Estimates, from a fitted model

For each compound: ML-estimated static dielectric constant ε_s; ML-estimated maximum zone-centre phonon frequency [cm^-1]; ML-estimated heat of formation [eV/atom]; ML-estimated energy gap [eV]
Ni₂O₈Si₂Ti 10.2, 1008, -2.55, 3.11
CeMnO3 19.6, 601, -2.99, 1.26
Al₀.₀₈Mn₂O₆Sc₀.₉₂Ta 22.1, 783, -2.91, 3.16
Ca2Ti(SiO4)2 20.0, 1022, -3.33, 4.64
Na₃Ta₀.₉Nb₀.₁Al₀.₀₇₆O₄.₁₁₅ 12.0, 771, -2.56, 4.47
CaClGdO₆Se₂ 9.8, 807, -2.21, 4.84
CaW₀.₉Mo₀.₁O₄ 10.7, 925, -2.77, 4.52
LuTaTe₄ 20.2, 200, -0.79, 0.29
AsF₀.₇₅H₄.₂₅ (#194) 5.1, 2867, -0.35, 6.36
CeNbS₆Ti 34.7, 400, -1.55, 0.68
CdMn₃O₄ (#223) 16.9, 432, -1.81, 2.47
Sn2Hg6S7 23.1, 335, -0.29, 1.77
EuO₆Y₃ 14.4, 641, -3.85, 4.04
Ba₁.₂Sr₀.₈V₂O₇ 9.9, 937, -2.92, 3.10
Hf₃Se₈Sn 28.3, 237, -1.19, 0.89
Cr₀.₂Bi₁.₈Se₃ 67, 200, -0.34, 0.43
Cs₂Fe₃O₁₆Zn₁₂ 10.2, 649, -1.75, 2.72
VNO 14.5, 936, -1.54, 1.30
SiH4 2.84, 2453, 0.03, 9.61
RbP3 7.8, 610, -0.33, 2.14
Au₂Cd₉O₁₂ 13.7, 567, -1.05, 1.98
I₁₅K₇Re₂ 6.8, 193, -1.01, 1.49
Bi₂O₄Zn 23.6, 628, -1.36, 2.55
Mg₂O₃V 9.4, 566, -2.81, 2.81
Na₂O₁₉P₄Se₄ 9.2, 1131, -1.78, 4.99
Cs₄Ru₂Cl₉.₆F₀.₄O (#61) 6.8, 620, -1.57, 1.33
Ba₃BiO₁₂Ta₃ (#166) 56, 838, -3.03, 3.46
O₆RbSbSm₂ 14.8, 717, -2.88, 4.33
MgO₈Ta₂Ti 27.5, 880, -3.16, 3.70
O₁₂Sb₄Si₃ 9.6, 991, -2.26, 4.69
O₃RbSb (#38) 9.8, 723, -1.83, 3.76
Cl₃O₁₀V₈ 9.7, 680, -2.41, 1.24